To the reader: each result here is what a machine-learned model estimates the named functional would give, not a calculation or measurement. Some random noise has been added.

With estimated r2SCAN meta-GGA, the relaxed adhesion energy (work per area to split the interface, minimized over which surface keeps the impurity) for Ru-terminated RuSi(111) (caesium chloride structure) coated with Ag(111), with N impurities at 3.4e14 cm⁻² at the boundary (remark: not checked against measurements) is 1.74 J m-2.
Based on estimated r2SCAN meta-GGA, the interfacial work of separation for In(101) in contact with Mo-terminated SrMoO3(001) (cubic perovskite structure) across an interface containing a sheet density of 1.1e15 C atoms per cm² (remark: not checked against measurements) is estimated at 0.4 J m-2.
Applied to a layer of Au(111) on a substrate of RhSi(001) (FeSi structure) with 6.4e14 atoms/cm² of B sandwiched between them (remark: not checked against measurements), estimated r2SCAN meta-GGA gives the impurity-modified work of separation as 1.65 J m-2.
The estimated r²SCAN+rVV10 functional places the impurity-modified work of separation for RuB2(110) (ruthenium diboride structure) coated with Sb(0001), with 11.4 atoms of C per square nanometre at the boundary (remark: this method has passed no lab check, and failed one on pairs that react) at 0.21 J m-2.
Entry for a film of Bi(0001) on NiSi(011) (MnP structure) with Al at 1.29 monolayer coverage at the interface (remark: this method has passed no lab check, and failed one on pairs that react): estimated r²SCAN+rVV10 relaxed work of separation (impurity left on the energetically preferred surface) = 1.28 J m-2.
The estimated r²SCAN+rVV10 prediction for the film-substrate work of separation (including relaxation, with the impurity remaining on the surface where it is more stable) of the Bi(0001)/Ti2N(101) (anti-rutile structure) junction incorporating 2.6 atoms/nm² of H (remark: this method has passed no lab check, and failed one on pairs that react) is 1.43 J m-2.
At the estimated r²SCAN+rVV10 level, the work of separation (relaxed, with the impurity staying on whichever surface gives the lower energy) for Sr-terminated SrZrO3(101) (orthorhombic perovskite structure) coated with Mo(110), with Cl impurities at 1.0e15 cm⁻² at the boundary (remark: this method failed a lab check: a work of adhesion's change between two substrates) is 0.68 J m-2.
Result for Be(0001) deposited over 5.1 B atoms per square nanometre on YB2(10-11) (aluminium diboride structure) (remark: not checked against measurements), estimated r2SCAN meta-GGA level, relaxed work of separation: about 2.08 J m-2.
